Estimated by a model fitted to DFT

Cmcm LaRh(010) on P63/mmc Al5C3N(0001) by ML-predicted r2SCAN+rVV10 (remark: this method failed a lab check: work of separation) → work per unit area to separate the interface into two free surfaces 1.12 J/m^2
Co₂Si(001) on Ti₂GaN(101̄0) by ML-predicted r2SCAN+rVV10 → work per unit area to separate the interface into two free surfaces 2.23 J/m^2
ZrTe(112̄0) on TaIr₃(100) by ML-predicted r2SCAN+rVV10 → work per unit area to separate the interface into two free surfaces 3.39 J/m^2
P63/mmc La(0001) on Fm-3m Ni(111) by ML-predicted r2SCAN+rVV10 → work per unit area to separate the interface into two free surfaces 3.55 J/m^2
InTe(110) on SnSe(100) (Pnma) by ML-predicted r2SCAN+rVV10 (remark: this method failed a lab check: work of separation) → work per unit area to separate the interface into two free surfaces 0.41 J/m^2
LuS(100) on AgLaOS(001) by ML-predicted r2SCAN+rVV10 (remark: this method failed a lab check: work of separation) → work per unit area to separate the interface into two free surfaces 1.45 J/m^2
La₁₀Si₈O₃(101̄0) on W₅Si₃(101) by ML-predicted r2SCAN+rVV10 → work per unit area to separate the interface into two free surfaces 3.09 J/m^2
RbAlF₄(100) on AgCu₂PS₄(110) by ML-predicted r2SCAN+rVV10 → work per unit area to separate the interface into two free surfaces 0.29 J/m^2